According to ML-DFT-r2SCAN, the (100) surface of KTb2AgS4 (Cmcm) has a surface energy per unit area of 0.7 J m-2.
At the ML-DFT-r2SCAN level, amorphous Si61Ta30Sc9 oxide (remark: a learned potential made the glass) shows a predicted bandgap with tail states of 4.0 eV.